Rough figures, taken from calculations and perturbed at random.

The VBM of phosphorene relative to PtTeSe obtained with approximate r2SCAN+rVV10 with HSE06 band edges for a PtTeSe/phosphorene heterobilayer (remark: this method failed a lab check: barrier for holes) is about 0.1 eV.
Q: What is the approximate HSE06 3D migration barrier for S migration by the interstitial mechanism in In2O3 (Ia-3, bixbyite, charge +2)? A: 1.61 eV.
For the free energy of grain boundary segregation of Cd in the Cu matrix (T = 700 K), approximate r2SCAN yields about -0.48 eV.
Note that the approximate r2SCAN E_rel of the interface interstitial vs. the main interface site for interstitial copper at the interface of Si0.75Ge0.25 grown on (110)-oriented silicon (1.19×10¹⁴ cm⁻²) (remark: the alloy is an ordered stand-in) is about 0.06 eV.
With approximate HSE06, the migration energy along [0 1 0] for diffusion of interstitial N in monoclinic Ga2O3 (C2/m, β-phase, q=+1, unpaired electrons: 2) (remark: If the spin changes on the way, to 0 unpaired electrons, the barrier in r2SCAN could be as low as 1.16 eV, or lower if opposite spins part; If the spin changes on the way, to 0 unpaired electrons, the barrier in HSE06 could be as low as 1.17 eV, or lower if opposite spins part; In r2SCAN, in the smaller cell, this record's own spin lies at only 1.11 eV at the highest saddle of the path with 0 unpaired electrons) is about 2.5 eV.
The table lists the approximate HSE06 association energy (energy released on pairing) for neutral defects for Ca on Ga's site next to Mn on Ga's site in wurtzite GaN (P63mc) as about 0.94 eV.
Based on approximate HSE06, the association energy (energy released on pairing) for neutral defects for N on O's site next to Si on Hf's site in HfSiO4 (I41/amd) is estimated at 0.13 eV.
We report the approximate r2SCAN+rVV10 interfacial work of separation for a film of NbTe2(20-1) on Ir4Si5(100) as about 1.73 J m-2.
Note that the approximate r2SCAN metastable E(−/2−) - E_VBM for N_O-Si_Y in cubic Y2O3 (Ia-3) is 4.20 eV.
